the interface between ScAg and beryllium telluride (001) was studied in ML-r2SCAN with HSE06 band edges (remark: this method failed a lab check), where its electron barrier equals 1.21 eV.

PdTe on Si(001) was studied in ML-r2SCAN with HSE06 band edges (remark: this method failed a lab check), where its electron barrier equals 0.62 eV.